Estimates from a network trained on simulations for known or invented materials (not first-principles results)

We ran ML-DFT-r2SCAN on the TiAl/InP(110) interface and found that its interface energy is 0.06 J/m².

When the GdSi₂/ZnO(0001) interface is calculated with ML-DFT-r2SCAN, the interface energy is -3.61 J/m².

We ran ML-DFT-r2SCAN on the PtGe/In₂AsP(001) interface and found that its interface energy is 0.63 J/m².

When ZrCu5 on AlGaN2(0001) is calculated with ML-DFT-r2SCAN, the interface energy is 0.65 J/m².

We ran ML-DFT-r2SCAN on Rh2Ge on Ge(001) and found that its interface energy is 0.51 J/m².

We ran ML-DFT-r2SCAN on the LaRh₃/GaN(101̄0) interface and found that its interface energy is 0.85 J/m².

We ran ML-DFT-r2SCAN on the TiCu/SiGe(110) interface and found that its interface energy is -0.24 J/m².

When the AuIn₂/InP(110) interface is calculated with ML-DFT-r2SCAN, the interface energy is 0.74 J/m².

When the Ta₂C/Si(110) interface, with interfacial Mg is calculated with ML-DFT-r2SCAN, the interface energy is 1.02 J/m².

We ran ML-DFT-r2SCAN on the VPt₃/diamond(100) interface and found that its interface energy is 4.10 J/m².

We ran ML-DFT-r2SCAN on the TiIr₃/Si(111) interface and found that its interface energy is -0.17 J/m².

When the ZrCr₂/β-Ga₂O₃(2̄01) interface is calculated with ML-DFT-r2SCAN, the interface energy is -2.96 J/m².

When the TiGe₂/Ga₂AsP(001) interface is calculated with ML-DFT-r2SCAN, the interface energy is 0.87 J/m².

We ran ML-DFT-r2SCAN on Au2Pb on c-BN(110) and found that its interface energy is 3.41 J/m².

We ran ML-DFT-r2SCAN on HfH2 on AlSb(110) and found that its interface energy is 1.11 J/m².

We ran ML-DFT-r2SCAN on TiRe on ZnO(0001) and found that its interface energy is -1.47 J/m².